Estimates, from a fitted model

# ML-estimated shear modulus μ [gigapascals]; ML-estimated Debye temperature [K]; ML-estimated melting point [kelvin]; ML-estimated highest optical phonon frequency [cm⁻¹]
Ba0.92Ni4Sn1.26Sb10.74 is 42.8 254 1100 220
Ce3Zn12Co15Mo2 is 56 338 1300 324
GeO4Sr2 is 43.7 401 2100 793
CrNiS4 is 55 416 1200 465
F3Lu2NaS2 is 41.8 318 1600 424
Li3Lu2RbSe5 is 23.3 226 1500 320
Nb0.4Zr0.6TiV (Im-3m, cubic) is 29.7 244 1600 289
Zr3Si0.45Sn0.55C2 is 109 521 2600 618
Dy2BaB2O7 is 44.0 373 1900 1279
Ga2Ta (P6_222, hexagonal) is 78 333 1500 263
Mn2.43Fe0.47Ba0.06Ca0.06In1.98Si3O12 is 68 534 1700 959
BiCrInO6 is 36.7 321 1200 848
MnSi2 is 119 729 1500 482
Ge0.74Sn0.26 is 38.4 302 800 276
Eu2O11S2Sr2 is 40.5 372 1400 1049
TiZnFe2O6 is 72 544 1600 702
Cr3F18Na3Ni2Rb2 is 30.5 391 1300 613
Mg3Sb1.96Te0.04 is 15.4 226 1300 250
Ca2GeO6Sn is 92 592 2000 786
KLaTeBrCl is 12.1 169 1100 222
CrGe2 is 85 467 1200 268
Mg0.8Zn0.2Co1.87As2 is 53 331 1300 331
Nb1.84Ta0.16CS2 is 49.1 340 1800 609
Cl4Sn is 4.60 135 290 402